Machine-learning estimates, not calculations

## Pnma TiSi(210) on Pa-3 MgTe2(100)
ML-estimated r²SCAN+rVV10 results
remark: this method failed a lab check: work of separation
work of separation: 0.97 J/m^2

## tetragonal Nb₂₁S₈(100) grown on rock-salt PaN(100)
ML-estimated r²SCAN+rVV10 results
work of separation: 3 J/m^2

## tetragonal MgH₂(110) grown on tetragonal LaOF(001)
ML-estimated r²SCAN+rVV10 results
work of separation: 1.21 J/m^2

## bcc Mo(100) grown on cubic ZnS(110)
ML-estimated r²SCAN+rVV10 results
remark: this method failed a lab check: work of separation
work of separation: 2.32 J/m^2